Calculated results with some random noise added

When a hydrogen–tantalum defect pair (H<sub>i</sub>–Ta<sub>Hf</sub>) in ferroelectric orthorhombic HfO<sub>2</sub> is calculated with approximate DFT-HSE06 (remark: some electrons of Ta_Hf–H_i(-5) may be the host's own), the transition level above valence band (-3/-5) is 5.62 eV.
When B on Ga's site next to Ga on As's site in zinc-blende GaAs (F-43m) is calculated with approximate DFT-HSE06 (remark: B_Ga–Ga_As can rearrange into a lower defect), the binding energy (positive if they attract) (Fermi level at mid-gap) is 0.49 eV.
We ran approximate DFT-HSE06 on Pt migration by the interstitial mechanism in AlN (P63mc) (wurtzite, charge 0) and found that its migration barrier (within the (0 0 1) plane) is 1.34 eV.
When a lithium–lithium defect pair (Li<sub>Ga</sub>–Li<sub>Ga</sub>) in α-GaN is calculated with approximate DFT-HSE06, the binding energy (positive if they attract) (Li_Ga(-2) + Li_Ga(-1) → Li_Ga–Li_Ga(-3)) is -0.17 eV.
We ran approximate DFT-HSE06 on H migration by the interstitial mechanism in Sc2O3 (Ia-3) (bixbyite, charge -1) and found that its migration barrier (in all three dimensions) is 1.41 eV.
When Ca on Zr's site next to Mg on Zr's site in monoclinic ZrO2 (P21/c) is calculated with approximate DFT-HSE06, the binding energy (positive if they attract) (Fermi level at the conduction band's bottom) is -0.27 eV.
When a vacancy–silicon defect pair (V<sub>Al</sub>–Si<sub>Al</sub>) in corundum (Al<sub>2</sub>O<sub>3</sub>) is calculated with approximate DFT-HSE06 (remark: Si_Al–v_Al can rearrange into a lower defect; v_Al can rearrange into a lower defect), the binding energy (positive if they attract) (Si_Al(+1) + v_Al(-2) → Si_Al–v_Al(-1)) is 1.62 eV.
When interstitial ruthenium (Ru<sub>i</sub>) diffusion in bulk 2H-WS<sub>2</sub> (P6<sub>3</sub>/mmc, no. 194) (charge state 0, unpaired electrons: 2) is calculated with approximate DFT-r2SCAN, the migration barrier (within the (0 0 1) plane) is 0.76 eV.
We ran approximate DFT-HSE06 on a vacancy of Y next to interstitial H in cubic Y2O3 (Ia-3) and found that its binding energy (positive if they attract) (between neutral defects) is 4.42 eV.
When Li on Zn's site next to interstitial F in InGaZnO4 (P2/m) (an ordered alloy) is calculated with approximate DFT-HSE06 (remark: Li_Zn–F_i(0) can rearrange into a lower defect; Li_Zn–F_i can rearrange into a lower defect; F_i can rearrange into a lower defect), the binding energy (positive if they attract) (between neutral defects) is 0.44 eV.
We ran approximate DFT-HSE06 on a hydrogen–vacancy defect pair (H<sub>i</sub>–V<sub>B</sub>) in hexagonal BN (remark: v_B(-3) may not be converged; v_B can rearrange into a lower defect) and found that its binding energy (positive if they attract) (Fermi level at the conduction band's bottom) is 1.87 eV.
We ran approximate DFT-HSE06 on a vacancy–germanium defect pair (V<sub>Si</sub>–Ge<sub>Si</sub>) in beta-Si<sub>3</sub>N<sub>4</sub> (P6<sub>3</sub>/m, no. 176) (remark: Ge_Si–v_Si(-4) may not be converged; Ge_Si–v_Si can rearrange into a lower defect) and found that its transition level above valence band (-2/-4) is 3.65 eV.
We ran approximate DFT-r2SCAN on interstitial tantalum (Ta<sub>i</sub>) diffusion in anatase TiO<sub>2</sub> (I4<sub>1</sub>/amd, no. 141) (charge state +5) (remark: In r2SCAN a form with the displaced host atom further from the guest, or the host further rearranged, lies up to 0.3 eV below the lowest compact form) and found that its migration barrier (in all three dimensions) is 2.09 eV.
We ran approximate DFT-HSE06 on a chlorine–boron defect pair (Cl<sub>C</sub>–B<sub>C</sub>) in 4H-SiC (P6<sub>3</sub>mc, no. 186) and found that its binding energy (positive if they attract) (B_C(-1) + Cl_C(-1) → B_C–Cl_C(-2)) is 0.03 eV.
When a lithium–beryllium defect pair (Li<sub>i</sub>–Be<sub>Ga</sub>) in beta-Ga<sub>2</sub>O<sub>3</sub> (C2/m, no. 12) is calculated with approximate DFT-HSE06, the binding energy (positive if they attract) (between neutral defects) is 4.19 eV.
We ran approximate DFT-HSE06 on a vacancy–titanium defect pair (V<sub>S</sub>–Ti<sub>Mo</sub>) in 2H-MoS<sub>2</sub> (P6<sub>3</sub>/mmc, no. 194) and found that its binding energy (positive if they attract) (Fermi level at the conduction band's bottom) is -0.45 eV.
We ran approximate DFT-r2SCAN on interstitial vanadium diffusion in diamond-cubic Si (Fd-3m, no. 227) (charge state 0, unpaired electrons: 1) (remark: If the spin changes on the way, to 5 unpaired electrons, the barrier in r2SCAN could be as low as 1.18 eV; In HSE06 the form with 5 unpaired electrons is 0.09 eV lower, and its own barrier is 1.00 eV; If the spin changes on the way, to 3 unpaired electrons, the barrier in r2SCAN could be as low as 1.38 eV; If the spin changes on the way, to 3 unpaired electrons, the barrier in HSE06 could be as low as 1.12 eV) and found that its migration barrier (in all three dimensions) is 2.07 eV.
When the hafnium–vacancy pair moving on the germanium sublattice in rutile GeO<sub>2</sub> (P4<sub>2</sub>/mnm, no. 136) (charge state -4) is calculated with approximate DFT-HSE06, the migration barrier (along [1 1 0]) is 3.35 eV.
We ran approximate DFT-HSE06 on a nitrogen–aluminum defect pair (N<sub>O</sub>–Al<sub>In</sub>) in bixbyite In<sub>2</sub>O<sub>3</sub> (Ia-3, no. 206) and found that its binding energy (positive if they attract) (Al_In(0) + N_O(-1) → Al_In–N_O(-1)) is -0.25 eV.